Pt$_{3}$Co$_{2}$ (C2/m, No. 12) by ML-r2SCAN → lowest plasma frequency ω$_{p}$ 4.65 eV
LaAg4Sn2 (P42/mnm) by ML-r2SCAN → Im ε$_{inter}$ at ħω = 0.75 eV 40.0
CaSc3Te4 (Cmmm) by ML-r2SCAN+rVV10 → atomization energy per atom with SOC 4.39 eV per atom
C8H5NO8U (C2/c) by ML-r2SCAN+rVV10 → E$_{form}$ (SOC) -1.09 eV per atom
Nb2Zn2Ni2AgAu (Pmn21) by ML-r2SCAN → ħω_p (intraband, unscreened) 2.93 eV
Cu$_{12}$Sc$_{3}$Ge (P4/mmm, No. 123) by ML-r2SCAN → R(633 nm) 56.5 %
ScZn$_{2}$La$_{2}$ (Cmmm, No. 65) by ML-r2SCAN → R(550 nm) 62.1 %
Rb4Cd2AgAu7S8 (R-3) by ML-r2SCAN → energy of the next conduction band above the lowest one 0.37 eV
CuPd$_{4}$Sr$_{2}$Si$_{3}$ (P$\bar{4}$m2, No. 115) by ML-r2SCAN (remark: probably metallic, and in good metals electrons carry most of the heat) → lower limit of lattice thermal conductivity 0.712 W/(m·K)
melt-quenched amorphous Y$_{16.8}$Sc$_{15.2}$La$_{8}$O$_{60}$ by ML-r2SCAN+rVV10 (remark: a learned potential made the glass) → average distance between bonded atoms 2.263 Å
TlRb$_{2}$PSe$_{4}$ (P2/m, No. 10) by ML-r2SCAN+rVV10 → m$_{h}$* (DOS) 2.00 m_0
Al$_{6}$NiGe$_{3}$Pt$_{2}$S$_{7}$ (P1, No. 1) by ML-r2SCAN → transverse acoustic velocity 3.07 km s⁻¹